ML-r2SCAN gives SHf₂Ru₃ [P4/mmm, #123] an atomic volume of 16 Å³/atom.